compound & symmetry & system & method & remark & result \\
\hline
Al$_2$MnSi & P-4m2, tetragonal & - & ML-r2SCAN meta-GGA & - & bulk modulus K 102 GPa \\
BaSbBr$_5$ & Pbcm, orthorhombic & (110) surface plane & ML-r2SCAN meta-GGA & - & surface energy σ 0.1 J m-2 \\
tetragonal BaTe$_2$ (100)/orthorhombic Sr$_2$PdO$_3$ (001) stack & - & - & ML-r2SCAN+rVV10 & this method failed a lab check & W$_{sep}$ 0.5 J m-2 \\
Sr$_4$Ni$_{10}$Bi$_3$RhO$_{26}$ & P3m1, trigonal & - & ML-r2SCAN+U & - & formation energy -1.4 eV atom⁻¹ \\
P-3m1 MgO2H2(0001) on P63/mmc InGaO3(0001) & - & - & ML-r2SCAN+rVV10 & this method failed a lab check & W$_{sep}$ 0.4 J m-2 \\
Mg$_3$Co$_2$S$_{10}$O$_{35}$ & P2/m, monoclinic & - & ML-r2SCAN meta-GGA & - & high-frequency dielectric constant ε$_∞$ 2.7 \\
ZnInTe & I4$_1$/acd, tetragonal & - & ML-r2SCAN+rVV10 & - & elastic shear modulus 18 GPa \\
PtPd$_3$Ti$_8$ & Pm-3m, cubic & (100) surface plane & ML-RPBE & - & RPBE adsorption energy of C 0.0 eV \\
Sc$_6$In$_2$CN$_6$ & Pm-3m, cubic & (Sc_C + C_Sc) defect complex, charge: 0 & ML-r2SCAN meta-GGA & - & energy cost of swapping two nearby atoms 6.6 eV \\
amorphous In43Ga32Zn17Hf8 oxide & - & - & ML-r2SCAN meta-GGA & a learned potential made the glass & dielectric constant κ (static) 15 \\
Ca$_3$B$_2$Ir$_{11}$ & Pm-3m, cubic & - & ML-r2SCAN meta-GGA & - & predicted energy gap 0.0 eV \\
ScCo$_{13}$ & C2/m, monoclinic & (20-1) surface plane & ML-r2SCAN meta-GGA & - & surface energy σ 2.3 J m-2 \\
Ba$_6$BiSb$_2$P & P2$_1$/c, monoclinic & Ba$_{P}$ defect & ML-r2SCAN with HSE06 band edges & further charges may be stable & (+/0) donor level above the valence band 1.0 eV \\
CoAl (110) on a TaN-ended TaN (10−11) (tungsten carbide structure) substrate & - & - & ML-r2SCAN+rVV10 & this method failed a lab check & W$_{sep}$ 3.3 J m-2 \\
monolayer BiOBr on ZrTe2 & - & - & ML-r2SCAN+rVV10 & - & unrelaxed work of separation W$_{sep}$ 0.2 J m-2 \\
HgGa$_4$P$_4$Se & P1, triclinic & - & ML-r2SCAN+rVV10 & - & elastic shear modulus 44 GPa \\
TiCu$_2$Al/β-Ga$_2$O$_3$ (010) Schottky contact & - & - & ML-r2SCAN meta-GGA & - & interfacial energy σ -0.2 J m-2 \\
amorphous lithium-antimony-tellurium (7 at.% Li, 35 at.% Sb and 58 at.% Te) & - & - & ML-r2SCAN+rVV10 & a learned potential made the glass & modulus of elasticity 21 GPa \\
SrClF3 & P-6m2 & - & ML-PBE0 & - & static ε$_r$ 15 \\
GaAs0.875P0.125/In0.25Al0.75P on GaAs0.3125P0.6875(001) & - & - & ML-HSE06 + SOC & this method failed a lab check & conduction band offset of In$_{0.25}$Al$_{0.75}$P with respect to GaAs$_{0.875}$P$_{0.125}$ -0.4 eV \\
Sc$_3$Nb$_3$Sb$_2$ & R32, rhombohedral & - & ML-r2SCAN meta-GGA & - & bulk modulus K 111 GPa \\
BaSrCaH$_2$Se$_2$ & I4mm, tetragonal & - & ML-r2SCAN meta-GGA & - & ε$_{elec}$ from r2SCAN 4.7 \\
LaCrO3(001) covered by TaSi2(0001) & - & - & ML-r2SCAN+rVV10 with HSE06 band edges & this method failed a lab check & φ$_{Bn}$ 1.6 eV \\
CsRb2InI4 & P2/m & - & ML-r2SCAN+rVV10 & - & hole effective mass 4 mₑ \\